These calculated values have been blurred a little, so none is exact

crystal & space group & case & functional & remark & result \\
\hline
polar orthorhombic hafnium oxide & Pca2₁, #29 & Hf monovacancy neighboring Ti incorporated on the Hf sublattice & approximate HSE & Ti_Hf–v_Hf(-4) may not be converged; Ti_Hf–v_Hf(-5) may not be converged; Ti_Hf–v_Hf can rearrange into a lower defect & (−4/−5) defect level above the top of the valence band 4.87 eV \\
sapphire (alumina) & - & Y incorporated on the Al sublattice neighboring C incorporated on the O sublattice & approximate HSE & C_O–Y_Al(+4) may not be converged; the host may rearrange around C_O–Y_Al(+4) & (+4/+3) defect level above the top of the valence band 2.09 eV \\